amorphous Mg51Ca49 oxide / ML-r2SCAN with HSE06's shift (remark: a learned potential made the glass; this method failed a lab check) / estimated Tauc-plot optical bandgap: 4.36 eV